# Properties predicted by machine learning for materials that may not exist

PtTh2O6 (space group Pmna, orthorhombic)
functional: ML-DFT-r2SCAN
static εr: 20.3

Na5Gd4Si4O16F (space group I-4)
functional: ML-r2SCAN and HSE06
static εr: 12.4

Sr4Ta8Se3O21 (space group Cc, monoclinic)
functional: ML-DFT-HSE06
static εr: 47.0

Bi2O2Se (space group P-3m1)
functional: ML-DFT-r2SCAN
static εr: 110

CaTe2 (space group I4/mcm)
functional: ML-r2SCAN and r2SCAN+rVV10
static εr: 14.3

InGaO3 (space group Pnma)
functional: ML-DFT-r2SCAN
static εr: 19.1

YGa3N4 (space group Amm2, orthorhombic)
functional: ML-DFT-r2SCAN
static εr: 12.5

Be10CoH2O11 (space group Cm, monoclinic)
functional: ML-DFT-r2SCAN
static εr: 7.6